At the ML-r2SCAN level, a neutral Cu monovacancy in CrCu (space group Pmma) (Cu-rich chemical potentials) shows an E_form of 1.43 eV.